These calculated values have been blurred a little, so none is exact.

With the approximate r²SCAN+rVV10 with HSE06 band edges functional, the VBM of WSeTe relative to BiClTe for BiClTe on WSeTe (remark: this method failed a lab check: barrier for holes) works out to about 0.85 eV.
If you need the E$_{seg}$ (bulk → site) for C for Ge in the film (site 1, with 3 Ge and 1 Si as neighbours) at a contact of amorphous Ti0.50(Si,Ge)0.50 on Si0.5Ge0.5, sample 17, approximate r²SCAN (VASP, relaxed) gives 0.49 eV.
With exchange and correlation described by approximate HSE06, the metastable (+1/+2) defect level below the bottom of the conduction band for the B-Ga pair ($\mathrm{B_{Ga}}$–$\mathrm{Ga_{i}}$) in hexagonal gallium nitride is about 2.0 eV.
Approximate r²SCAN+rVV10 with HSE06 band edges predicts the CBM of AlInAs$_2$ relative to LaYO$_3$ for tetragonal AlInAs$_2$ (112) [zincblende (110)]/orthorhombic LaYO$_3$ (100) to be about -2.44 eV.
[approximate r2SCAN] The E$_{mig}$ for 3D diffusion for interstitial Ni diffusion in alumina (Al$_2$O$_3$) (R$\bar{3}$c, rhombohedral, corundum, neutral charge state) is about 1.6 eV.
Density functional theory with approximate HSE06 puts the energy with respect to the main interfacial site when replacing arsenic in the first atomic layer of GaAs for Sb incorporated on the As sublattice at the Al$_{0.5}$Ga$_{0.5}$As-on-GaAs(001) interface (1.56×10¹⁴ per cm²) at 0.04 eV.
The short answer is that the approximate r2SCAN pair binding energy (($\mathrm{Mg_{In}}$-$\mathrm{H_{i}}$)$^{0}$ formed from $\mathrm{Mg_{In}}^{-1}$ + $\mathrm{H_{i}}^{+1}$, > 0 is attractive) for the Mg-H pair ($\mathrm{Mg_{In}}$–$\mathrm{H_{i}}$) in ZB indium phosphide is about 0.86 eV.
Approximate HSE06 puts the pair binding energy (neutral defects, > 0 is attractive) for the N-O pair ($\mathrm{N_{C}}$–$\mathrm{O_{C}}$) in 3C-silicon carbide at about -0.39 eV.
In approximate r2SCAN, the bulk-to-interface segregation energy ΔE$_{seg}$ (Si$_{0.75}$Ge$_{0.25}$ bulk reference) associated with Br_i at the Si/Si$_{0.75}$Ge$_{0.25}$(001) heterointerface (1.66×10¹⁴ per cm²) (remark: the alloy is an ordered stand-in) is 0.04 eV.
System: an arsenene/SnS$_2$ heterobilayer; functional: approximate r²SCAN+rVV10 with HSE06 band edges; CBM of arsenene relative to SnS$_2$: 1.25 eV.
Turning to R-3m TlBiS2(10-14) on P3221 SiO2(10-10), the approximate r²SCAN+rVV10 with HSE06 band edges VBM of TlBiS$_2$ relative to SiO$_2$ amounts to 4.89 eV.
The E$_{mig}$ for 3D diffusion obtained with approximate r2SCAN for interstitial F diffusion in boron nitride (BN) (F$\bar{4}$3m, cubic, zinc-blende, 1+ charge state) (remark: r2SCAN's barrier changed by +0.38 eV from the smaller supercell to the larger, so it may not be converged in the cell's size) is 2.08 eV.
We consider Si replacing Al or Ga at the interface of Al$_{0.25}$Ga$_{0.75}$As grown on GaAs(001) (1.56×10¹⁴ per cm²), for which the approximate r2SCAN dopant energy on the Al sublattice deep inside Al$_{0.25}$Ga$_{0.75}$As, relative to the primary interface site is about 0.0 eV.
Q: What is the approximate HSE06 with spin–orbit coupling shift in the Schottky barrier for electrons for the Se-on-Si substitution with 6 Ti and 1 Si neighbours in the film of the a-Ti$_{0.50}$Si$_{0.50}$-on-Si contact (site 4, sample 6)? A: -0.06 eV.
